Predictions of a model fitted to DFT for real and hypothetical materials

ordered Zn₂In₀.₇₅Al₁.₂₅O₅ in P6₃/mmc | ML-DD-RSH-CAM with spin-orbit coupling | estimated band gap 5.28 eV